{"formula": "SrCuP2O7", "sg": "Imma, orthorhombic", "xc": "ML-DFT (r2SCAN)", "effective mass (holes) [mₑ]": 6.1}